These calculated values have been blurred a little, so none is exact

[approximate HSE06 hybrid DFT] corundum (Al2O3), yttrium–chlorine defect pair (Y_Al–Cl_O): binding energy (energy released on pairing) for Fermi level in the middle of the gap = 0.29 eV